crystal & method & remark & ΔE$_{c}$ (UO$_{2}$ relative to MoSe$_{2}$) [eV] \\
\hline
monolayer MoSe$_{2}$ channel with an amorphous UO$_{2}$ dielectric & ML-r²SCAN with hybrid band edges & a learned potential made the glass; this method failed a lab check & 1.01 \\